Surrogate-model predictions for real and hypothetical materials (not first-principles results)

At the ML-r2SCAN level, LaLuIr4 (F-43m) shows a real part ε1 of the complex permittivity for 633 nm light of -12.8.
According to ML-r2SCAN + SOC, rubidium potassium bismuth antimonide (Rb4K2BiSb) (P-6m2) has a valence-band spin-splitting energy of 0.87 meV.